Predictions of a model fitted to DFT for real and hypothetical materials.

betaII-lithium cobalt orthosilicate, neutral O-site vacancy, oxygen-rich environment | ML-r2SCAN+U | defect formation energy 6.03 eV
Ag2CdMg3Ga2S8 in P1, triclinic, neutral Ag-site vacancy, silver-rich environment | ML-r²SCAN | defect formation energy 1.60 eV
Hf4BC3 in P63/mmc, hexagonal, neutral B-site vacancy, boron-rich environment | ML-r²SCAN | defect formation energy 0.78 eV
Au2RhSn in P4/mmm, tetragonal, neutral Rh-site vacancy, rhodium-rich environment | ML-r²SCAN | defect formation energy 0.18 eV
CaZn2Se3 in Cc, monoclinic, neutral Zn-site vacancy, zinc-rich environment | ML-r²SCAN | defect formation energy 3.48 eV
CsTiSbO4 in P21/m, monoclinic, neutral O-site vacancy, oxygen-rich environment | ML-r²SCAN | defect formation energy 4.21 eV
Ba3Ge2Si2Se in Cm, neutral Se vacancy, Se-rich | ML-r2SCAN+rVV10 | defect formation energy 4.54 eV
Mn2AlCu2Sn in Pmm2, orthorhombic, neutral Al-site vacancy, aluminum-rich environment | ML-r²SCAN | defect formation energy 1.27 eV
Ca2CuCr4B3 in P-4m2, tetragonal, neutral Cr-site vacancy, chromium-rich environment | ML-r²SCAN | defect formation energy 1.58 eV
LiCa4B3N6 in Im-3m, cubic, neutral N-site vacancy, nitrogen-rich environment | ML-r²SCAN | defect formation energy 4.31 eV
Na4Li5V2O13 in P-1, triclinic, neutral Na-site vacancy, sodium-rich environment | ML-r2SCAN+U | defect formation energy 3.64 eV
Ba3Gd4O9 in R32, rhombohedral, neutral Gd-site vacancy, gadolinium-rich environment | ML-r²SCAN | defect formation energy 11.94 eV
In4GeO8 in C2/m, monoclinic, neutral In-site vacancy, indium-rich environment | ML-r²SCAN | defect formation energy 8.27 eV
MnZrN2 in R-3m, rhombohedral, neutral N-site vacancy, nitrogen-rich environment | ML-r²SCAN | defect formation energy 2.53 eV
Cs6InSb3 in I422, tetragonal, neutral Sb-site vacancy, antimony-rich environment | ML-r2SCAN+rVV10 | defect formation energy 2.31 eV
In2TeAs in P-6m2, hexagonal, neutral In-site vacancy, indium-rich environment | ML-r2SCAN+rVV10 | defect formation energy 1.27 eV
TlCu3S2 in P21/c, monoclinic, neutral S-site vacancy, sulfur-rich environment | ML-r2SCAN+rVV10 | defect formation energy 2.07 eV
RuCa(BO3)2 in R-3, rhombohedral, neutral O-site vacancy, oxygen-rich environment | ML-r²SCAN | defect formation energy 4.75 eV
Cs2PbTe4 in Pnma, neutral Pb vacancy, Pb-rich | ML-r²SCAN | defect formation energy 1.79 eV
Bi8S3 in R-3m, rhombohedral, neutral Bi-site vacancy, bismuth-rich environment | ML-r2SCAN+rVV10 | defect formation energy 0.53 eV
Mn4GaSe3 in I4/mmm, tetragonal, neutral Se-site vacancy, selenium-rich environment | ML-r²SCAN | defect formation energy 3.18 eV
In2SrO in P4/nmm, tetragonal, neutral In-site vacancy, indium-rich environment | ML-r²SCAN | defect formation energy 0.65 eV
LiBiSe2 in R-3m, neutral Bi vacancy, Bi-rich | ML-r2SCAN+rVV10 | defect formation energy 3.00 eV
HfTa2C3 in Pmmn, orthorhombic, neutral C-site vacancy, carbon-rich environment | ML-r²SCAN | defect formation energy 0.57 eV
Sr2Nb3Ni6AgPd in Amm2, orthorhombic, neutral Ag-site vacancy, silver-rich environment | ML-r²SCAN | defect formation energy 1.05 eV
NbAg in P4/nmm, tetragonal, neutral Nb-site vacancy, niobium-rich environment | ML-r²SCAN | defect formation energy 2.27 eV
Zr3CdN in P-6m2, hexagonal, neutral N-site vacancy, nitrogen-rich environment | ML-r²SCAN | defect formation energy 4.68 eV
LaTiPt in I4/mmm, tetragonal, neutral La-site vacancy, lanthanum-rich environment | ML-r²SCAN | defect formation energy 2.68 eV
BaRa7Br8Cl8 in Pnma, orthorhombic, neutral Cl-site vacancy, chlorine-rich environment | ML-r2SCAN+rVV10 | defect formation energy 4.97 eV
Dy3Lu6Al4In3Co12 in P-3m1, trigonal, neutral Dy-site vacancy, dysprosium-rich environment | ML-r²SCAN | defect formation energy 2.71 eV
BeZn3WS5O in P63mc, hexagonal, neutral W-site vacancy, tungsten-rich environment | ML-r2SCAN+rVV10 | defect formation energy 3.75 eV
Co2AlO4 in Imma, orthorhombic, neutral O-site vacancy, oxygen-rich environment | ML-r2SCAN+U | defect formation energy 4.90 eV